crystal & symmetry & method & estimated VBM–CBM gap [eV] \\
\hline
BaLu2OF10 & P-1 & ML-HSE06 & 4.83 \\
ordered La$_3$BaTe$_{1.5}$Se$_{0.5}$ & C2/m, no. 12 & ML-HSE06 & 0.00 \\